Sr$_{2}$Ta$_{2}$O$_{7}$ (strontium tantalum oxide) (Cmcm) was studied in ML-r2SCAN, where its formation energy per atom equals -3.32 eV per atom.

Co$_{2}$Ni$_{3}$B$_{5}$Pd$_{5}$O$_{5}$ (P4/nmm) was studied in ML-r2SCAN, where its intraband plasma frequency equals 2.85 eV.

Zn5O4S (Imm2) was studied in ML-r2SCAN+rVV10, where its bulk modulus B$_{0}$ equals 133 GPa.

largely disordered Pt$_{3}$Y in contact with Al$_{2}$O$_{3}$ was studied in ML-r2SCAN (remark: a learned potential made the glass; this method failed a lab check), where its effective work function equals 4.48 eV.

Within ML-r2SCAN, a neutral Co vacancy in Co2GaB2 (Cmmm) (Co-rich) is found to have a formation enthalpy of 0.79 eV.

the cubic MgPd(100)/hexagonal MoSe$_{2}$(0001) contact was studied in ML-r2SCAN+rVV10 with HSE06 band edges (remark: this method failed a lab check), where its electron Schottky barrier equals 0.55 eV.

A dilute Mn solute in Cu (Fm-3m) was studied in ML-r2SCAN, where its solution energy E$_{sol}$ (elemental solute reference) equals 0.16 eV.

A (111) slab of Y$_{7}$Cu$_{2}$Te$_{2}$ (yttrium copper telluride) (P4/mmm) was studied in ML-r2SCAN, where its work function Φ equals 3.08 eV.

BeHfO$_{3}$ (beryllium hafnium oxide) (Pnma) was studied in ML-PBE0, where its total (electronic + ionic) dielectric constant equals 18.4.

Within ML-r2SCAN, amorphous Fe79Y8Co9B4 (remark: a learned potential made the glass; the modulus is about 15% above a fully relaxed glass's) is found to have an elastic modulus of 121 GPa.

β-In$_{0.25}$Al$_{0.75}$GaO$_{3}$/β-AlGaO$_{3}$ on β-Al$_{0.25}$Ga$_{1.75}$O$_{3}$(010) was studied in an ML model of a dielectric-dependent hybrid+SOC (remark: this method failed a lab check), where its hole barrier from β-Al$_{0.75}$In$_{0.25}$GaO$_{3}$ into β-AlGaO$_{3}$ equals 0.03 eV.

A (010) slab of BaB$_{3}$O$_{3}$(OH)$_{5}$·H$_{2}$O (P-1) (from the bulk band edges) was studied in ML-HSE06, where its VBM depth below vacuum equals 7.57 eV.

Sr$_{7}$MgBi$_{4}$I$_{4}$ (strontium magnesium bismuth iodide) (Cc) was studied in ML-r2SCAN+rVV10, where its electron band mass equals 0.36 m_e.

Within ML-r2SCAN+rVV10, TaVW$_{2}$S$_{8}$ (tantalum vanadium tungsten sulfide) (Pmm2) is found to have an intraband plasma frequency of 1.32 eV.

A (151) slab of intermetallic LaAg$_{2}$Bi$_{2}$ (Cmcm) was studied in ML-RPBE, where its oxygen adsorption energy calculated with the RPBE functional equals -0.49 eV.

Within ML-r2SCAN+U, a (310) slab of LaVO$_{4}$ (lanthanum vanadium oxide) (I4$_{1}$/amd) is found to have a VBM depth below vacuum of 7.13 eV.